The ML-estimated enthalpy of formation ΔH_f of LuGe3 lies near -0.50 eV/atom.

The ML-estimated enthalpy of formation ΔH_f of Pb2IPF10 [P-1, #2] lies near -2.42 eV/atom.

The ML-estimated enthalpy of formation ΔH_f of Co0.6Ni0.4P2.92 lies near -0.44 eV/atom.

The ML-estimated enthalpy of formation ΔH_f of SnGa3 lies near -0.02 eV/atom.